Hf3B4 (P21212); ML-DFT (r2SCAN); bulk modulus K: 217 GPa
InGa3As4 (Imma), As vacancy, in the growth that favours it most; ML-r2SCAN with HSE06 band edges (remark: further charges may be stable); E_form (E_F at midgap): 1.92 eV
ZnBeTe2 (I-42d), (102) surface, from the bulk band edges; ML-hybrid DFT (HSE06); VBM depth below vacuum: 5.66 eV
glassy Ta–Ti–Nb–O (22.1 at.% Ta, 6.2 at.% Ti, 1.2 at.% Nb and 70.5 at.% O); ML-r2SCAN+rVV10 (remark: a learned potential made the glass); tensile modulus: 95 GPa
RbI2F (#123); ML-hybrid DFT (HSE06); predicted band gap: 1.76 eV
C5H10 (#14); ML-r2SCAN+rVV10; hole effective mass: 3.4 m₀
AlMoZr2 (#123); ML-DFT (r2SCAN); formation enthalpy: -0.29 eV atom⁻¹
SrMgAsF (P4/nmm), Li on Sr's site; ML-r2SCAN with HSE06 band edges (remark: further charges may be stable); acceptor ionization energy (0/-1): 0.14 eV
AlAgSe2 (#122), native Ag interstitial; ML-DD-RSH-CAM (remark: further charges may be stable); acceptor ionization energy (0/-1): 2.96 eV
amorphous Hf39Ta34Ti13Nb14 oxide; ML-DFT (r2SCAN) (remark: a learned potential made the glass); ε_s: 19.7
Ni2Zn2Ir3 (#71), (010) surface; ML-r2SCAN+rVV10; vacuum work function: 4.84 eV
Pnma BaCu2S2(001) on I-4 InPS4(100); ML-r2SCAN+rVV10 with HSE06 band edges; valence band offset of BaCu2S2 with respect to InPS4: 1.56 eV